Estimates, from a fitted model

# ML-estimated optical dielectric constant; ML-estimated E_g [eV]
NaCuGe3Bi3F24 2.19, 4.02
CdB2Se4 6.6, 2.86
ReI4 7.0, 0.89
CsOHfN 4.41, 2.92
BaRh2S4 9.5, 1.15
Hf0.75Y0.25O1.9 4.25, 5.42